# Learned estimates of DFT results for real and hypothetical materials (not simulated directly)

I4/mcm CuAl2(110) on Fm-3m ZrN(100) by ML-r²SCAN+rVV10 (remark: this method failed a lab check) → work of separation (WoS) 1.9 J/m²
W2Si3O12 (space group Cccm, #66) by ML-HSE06 hybrid DFT → ε_∞ 3.1
AlAsP (P fraction 0.375)/InAlAs (In fraction 0.4375) grown on GaAs(001) by ML-HSE06 + SOC (remark: this method failed a lab check) → conduction-band edge of In0.4375Al0.5625As above that of AlAs0.625P0.375 0.3 eV
B4As3P (space group Pmc21), (010) surface by ML-r2SCAN meta-GGA → ionisation energy 5.0 eV
RuAl in contact with Cd2SeTe(001) by ML-r2SCAN meta-GGA → areal energy density of the interface 0.9 J/m²
Fm-3m Au(100)/Ia-3d Y3Al5O12(100) interface by ML-r²SCAN+rVV10 with HSE06 band edges (remark: this method failed a lab check) → Schottky barrier height for electrons 3.0 eV
Ca5MgTe6 (space group C2/m, #12), point defect La_{Ca}, under the most favorable growth conditions for the defect by ML-r²SCAN+rVV10 with HSE06 band edges (remark: further charges may be stable) → defect formation enthalpy with the Fermi energy at midgap -0.3 eV
Sr2PdAuSb2 (space group P-6m2) by ML-HSE06 hybrid DFT → predicted electronic band gap 0.0 eV
Ti6Tl6SiN2 (space group P63/mmc) by ML-r2SCAN meta-GGA → rigidity modulus 37 GPa
amorphous SiO2/HfO2 interface with 10.9×10¹⁴ cations per cm² (50% B, 50% Ca) added as an oxide layer by ML-r2SCAN meta-GGA (remark: a learned potential made the glass; this method failed a lab check; the HfO2 is largely crystalline) → ΔVt -0.60 V
SrYTi3GeBi3O15 (space group Pm, #6) by ML-HSE06 hybrid DFT → predicted electronic band gap 3.8 eV
a-B0.46Si0.43H0.11 (mass density 1.889 g cm⁻³) by ML-r²SCAN+rVV10 (remark: a learned potential made the glass) → Young's modulus of elasticity 97 GPa
Nb3WCr8 (space group P3m1, #156) by ML-r2SCAN meta-GGA → rigidity modulus 71 GPa
BaCeCuSe2S (space group Cmcm, #63), (130) face by an ML model of the study of adsorption in HSE06+D4 (starting from r²SCAN+rVV10's structures) → ΔE_ads of S (HSE06-D4) -0.6 eV
P63/mmc Ti(0001)/P63/mmc K3P(10-10) interface by ML-r²SCAN+rVV10 with HSE06 band edges (remark: this method failed a lab check) → Schottky barrier height for electrons 0.1 eV
AlIn12Cu3Ag8 (space group R3m, #160) by ML-r2SCAN meta-GGA → compression modulus 73 GPa
a-Nb0.59Ti0.17Si0.12Ge0.12O2.295 by ML-r²SCAN+rVV10 (remark: a learned potential made the glass) → Young's modulus of elasticity 70 GPa
a-Ti0.44Al0.39Si0.17O1.805 by ML-r²SCAN+rVV10 (remark: a learned potential made the glass) → Young's modulus of elasticity 119 GPa
a-Si0.58Ca0.42OxNy (N/(N+O) = 0.67) by ML-r²SCAN+rVV10 (remark: a learned potential made the glass) → density 2.9 g/cm3
LaAl0.25Y0.75O3/KNbO3 grown on GdScO3(001) by an ML model of a dielectric-dependent hybrid + SOC (remark: this method failed a lab check) → valence-band edge of LaAl0.25Y0.75O3 above that of KNbO3 0.0 eV
NiMo (space group Fd-3m, #227), (111) face by ML-r2SCAN meta-GGA → vacuum work function 4.5 eV
stack with a mixed oxide of tin (75%) and praseodymium (25%) between amorphous SiO2 and amorphous HfO2 by ML-r2SCAN meta-GGA (remark: a learned potential made the glass; this method failed a lab check; the HfO2 is largely crystalline) → ΔVt -0.18 V
CrNbO4 (space group I41md) by ML-r²SCAN+U → predicted electronic band gap 2.1 eV
ZnPbSi2O6 (space group C2/c, #15), (010) face by ML-r²SCAN+U → ionisation energy 6.7 eV
Ag in contact with β-Ga2O3(100) by ML-r²SCAN with HSE06 band edges (remark: this method failed a lab check) → Schottky barrier height for electrons 0.5 eV
ZnTaO3F (space group P-1, #2), point defect Ir_{Zn} by ML-r²SCAN with HSE06 band edges (remark: further charges may be stable) → acceptor ionization energy (−/0) 4.5 eV
YAcWO6 (space group P312, #149) by ML-r2SCAN meta-GGA → ε_∞ 4.2
Mg5Pd6Bi (space group Cmmm, #65), (010) face by ML-r2SCAN meta-GGA → specific surface energy 0.9 J/m²
ZnIn2Te2S2 (space group P1, #1) by ML-r²SCAN+rVV10, quasi-harmonic to first order → r²SCAN orientation-averaged coefficient of linear thermal expansion at 300 K 8 10⁻⁶/K
CaHfTl2V2O9 (space group Pbcn, #60) by ML-r²SCAN+rVV10 → predicted electronic band gap 3.0 eV
Ca3ScAlSb4 (space group P21, #4), (102) face by ML-r2SCAN meta-GGA → ionisation energy 4.1 eV
R-3m Sb2Te3(0001)/R-3 CaPdF6(01-12) by ML-r²SCAN+rVV10 with HSE06 band edges → valence-band edge of Sb2Te3 above that of CaPdF6 3.7 eV